# Machine-learning estimates for materials that may not exist (not simulated directly)

* CuBaO2 (C2/m): ML-r2SCAN+U and HSE06 static dielectric constant 13.4
* BaNa2CuP2O8 (P-1, no. 2): ML-r2SCAN and HSE06 static dielectric constant 7.7
* LuBi2O4Cl (P-1): ML-r2SCAN static dielectric constant 24.2
* Y3TaO7 (P1, no. 1): ML-r2SCAN static dielectric constant 22.8
* Ga2S2 (Immm): ML-r2SCAN and r2SCAN+rVV10 static dielectric constant 9.2
* C12H10O12Pb3 (C2/c, no. 15): ML-r2SCAN and r2SCAN+rVV10 static dielectric constant 9.2
* Sr2Ti2Ge3O12 (P-1, no. 2): ML-r2SCAN static dielectric constant 20.6
* K3IrO4 (P2/c, no. 13): ML-r2SCAN0 static dielectric constant 9.1